# Machine-learning estimates for possibly hypothetical materials (not first-principles results)

Calculations on gallium vacancy migration in Ti₂GaGe₃ (No. 38) (path: the easiest) with ML-r2SCAN on a learned potential's paths yield a migration energy of 0.65 eV.
With ML-HSE06 on a learned potential's paths, we obtain for Acᵢ migration in AcInTeSe (No. 119) (ion charge: 2, path: the easiest) a migration energy of 0.92 eV.
With ML-r2SCAN on a learned potential's paths, we obtain for Niᵢ migration in CdNi₃Se₄ (No. 215) (ion charge: 2, path: the easiest) a migration energy of 0.52 eV.
With ML-r2SCAN on a learned potential's paths, we obtain for silicon vacancy migration in Si₁₆C₁₇ (No. 157) (ion charge: 2, path: the easiest) a migration energy of 2.36 eV.